ML-r²SCAN+rVV10 gives a (001) slab of monoclinic AlICl2 in C2/m an ionization energy of 7.1 eV.

ML-r²SCAN+rVV10 predicts that a (112) slab of tetragonal Cu3Sr6P5 in P42mc has an ionization energy of 2.8 eV.

ML-r2SCAN meta-GGA gives the (001) surface of NbO(VO4) in P4/n an ionization energy of 8.9 eV.

ML-r2SCAN meta-GGA gives a (01-12) slab of rhombohedral Al2CaGeO6 in R-3 an ionization energy of 6.9 eV.

ML-r²SCAN+rVV10 predicts that a (010) slab of monoclinic C13H19NO4S in P21 has an ionization energy of 5.5 eV.

ML-r²SCAN+rVV10 gives a (116) slab of tetragonal Zn6Sr2Si3Te3P8 in I-4m2 an ionization energy of 4.8 eV.

ML-r2SCAN meta-GGA gives a (001) slab of triclinic Zr6SiBr8Cl4 in P-1 an ionization energy of 4.1 eV.

ML-r²SCAN+rVV10 gives a (20-1) slab of monoclinic Al2Ga2ScSb5 in C2 an ionization energy of 4.9 eV.